SiH$_5$O$_2$GeHf$_3$ is described by an ML-estimated work function of 6.51 eV.